Calculated results with some random noise added

Formula & Case & Functional & Remark & Result \\
\hline
zinc-blende CdTe & Cl_Te-V_Cd complex & approximate HSE06 & - & binding energy (positive if they attract) (Fermi level at the valence band's top) 0.84 eV \\
diamond & interstitial H next to interstitial H & approximate HSE06 & at or just beyond a band edge in HSE06 & +2/0 level, VBM-referenced -0.16 eV \\
ferroelectric orthorhombic HfO2 & H interstitial as a nearest neighbour of Sr at a site normally held by Hf & approximate HSE06 & the host may rearrange around Sr_Hf–H_i(+1) & ε(+1/-1) referenced to the valence band edge 1.19 eV \\
beta-Si3N4 & one Si atom in place of a host N atom immediately neighbouring the P_Si substitutional defect & approximate HSE06 & P_Si–Si_N(0) can rearrange into a lower defect; P_Si–Si_N can rearrange into a lower defect & reaction energy gain for P_Si(+1) + Si_N(-1) → P_Si–Si_N(0) 2.63 eV \\